Surrogate-model predictions

According to ML-HSE06, Cl on Si's site next to Lu on Si's site in 4H-SiC (P63mc) (remark: shallow levels aren't counted) has a transition level ε(+2/+1) measured from the VBM of 1.21 eV.

According to ML-HSE06, vacancy-assisted diffusion of substitutional barium on silicon sites in Si (1- charge state) has a migration barrier of 2.64 eV.